Estimates, from a fitted model

For each compound: ML-estimated band-gap energy [electron volts]; ML-estimated temperature of fusion [K]; ML-estimated Debye temperature θ_D [K]; ML-estimated formation enthalpy [eV/atom]
RbSe₂Tl | 1.7 852 139 -0.75
Zn₀.₉₅Ga₀.₀₅P₀.₀₁Se₀.₉₉ | 2.6 1640 275 -0.84
CoCs₂Se₈ | 1.3 787 146 -0.57
As₃NdO₁₁Zr | 4.8 1538 398 -2.37
Ba₀.₉₈Mg₀.₀₂Cu₂O₃ | 1.1 1515 314 -1.53
CuInS₀.₀₉Se₁.₉₁ (I4̄2d, #122) | 1.0 1180 225 -0.52
Fe₇O₃₄Rb₇V₈ | 1.7 1280 346 -2.21
SrNd₀.₉₅La₀.₀₅CoO₄ | 1.8 1896 429 -2.75
Zr₀.₆Ti₀.₄Se₂ | 0.39 1416 220 -1.37
B₃F₁₅LaN₉Sr₁₅ | 3.7 1496 315 -2.78
Mg₀.₀₂Al₁.₉₈I₃ (C2/m, #12) | 2.8 587 128 -0.66
In₀.₁Ga₀.₉₆As₀.₀₄P₀.₉ | 2.1 1415 407 -0.48
Te₀.₉O₀.₁ | 0.56 647 149 -0.14
KNb₃O₁₂W₂ | 1.9 1721 407 -2.57
AgGaS₃Zn | 2.7 1314 283 -0.77
Na0.96K0.04SnP | 1.0 929 274 -0.39
Ba₇Ge₅S₁₅ | 3.2 1418 223 -1.57
Zn12Ge17(B4O29)2 | 4.9 1434 485 -2.09
CsK2Rb3Li6Sb4 | 1.3 954 190 -0.59
Ge₄InNaS₁₀ | 2.8 929 235 -0.62
Ba₀.₉₄Sn₀.₀₆Nb₂O₆ | 3.4 1810 409 -3.04
Ca₀.₀₂Ba₁.₉₈Mn₂Sb₂O | 0.58 1432 226 -1.28
Bi3S4Br | 1.3 994 172 -0.44
NaO₄VZn | 3.0 1135 397 -2.24
EuHO₈S₂ | 3.2 846 336 -2.00
InH₆C₂Se₀.₉₈Te₀.₀₂Br₃ | 2.6 426 150 -0.31
MgSr2Sb2 | 1.2 1402 226 -1.03
GeSe₄Zn₂ (R3̄, #148) | 2.1 1215 247 -0.64
Ba₁.₄₆₅₄Ca₀.₂₅₈₆H₂.₄₄₇Cl | 3.4 1095 262 -1.31
Al0.9Ga0.1As0.4Sb0.6 | 1.5 1312 321 -0.38
AsCs₃Se₁₁Ta₂ | 1.5 957 138 -0.83
Ge₂SSe₃ | 2.3 834 176 -0.37